- potassium bisulfate (KHSO4) (P21/m, No. 11): ML-r²SCAN Debye temperature TD 282 K
- Ir6Zn5Sb (Immm): ML-r²SCAN predicted SOC-corrected band gap 0.00 eV
- body-centered cubic W(110)/cubic Ar(110) interface: ML-r2SCAN+rVV10 d_min (film–substrate) 3.65 Å
- SrSi2B2O8 (R3m, No. 160): ML-r²SCAN Poisson's ratio 0.265